Estimated by a model fitted to DFT

{"formula": "4H-SiC", "sg": "P63mc", "case": "Sn substituting for C paired with a vacant C site", "xc": "estimated HSE06", "binding energy of the pair in charge state -2 [eV]": 2.4}
{"formula": "AlAs", "case": "N(i)(-2), zinc-blende", "xc": "ML-estimated r2SCAN", "kinetic barrier to long-range diffusion [eV]": 1.61}
{"formula": "β-Si3N4", "case": "B on the Si site paired with a C_i interstitial", "xc": "ML-predicted HSE06", "remark": "shallow levels aren't counted", "0/-1 level relative to the VBM [eV]": 3.38}
{"formula": "β-Ga2O3", "case": "Mn_i defect next to a single Cu interstitial", "xc": "surrogate HSE06", "pair binding energy for a Fermi level at the conduction band's bottom [eV]": 0.56}
{"formula": "cubic Y2O3", "sg": "Ia-3", "case": "O monovacancy next to the Ta-on-Y substitution", "xc": "surrogate HSE06", "defect-pair binding energy for Ta_Y(+2) + v_O(+2) → Ta_Y–v_O(+4) [eV]": -0.9}
{"formula": "m-HfO2", "case": "Li_Hf-C_i complex", "xc": "ML-estimated HSE06", "binding energy (positive if they attract) (Li_Hf(-3) + C_i(+2) → Li_Hf–C_i(-1)) [eV]": 3.63}
{"formula": "zinc-blende GaP", "sg": "F-43m", "case": "complex of Zn in place of one Ga atom and a C atom at an interstitial site", "xc": "ML-estimated HSE06", "remark": "shallow levels aren't counted", "ε(+1/0) referenced to the valence band edge [eV]": 0.54}
{"formula": "ZrO2", "sg": "P21/c", "case": "Zr-site Mn with an adjacent Zr vacancy [-1], monoclinic", "xc": "surrogate HSE06", "energy barrier for diffusion (excluding formation) [eV]": 2.89}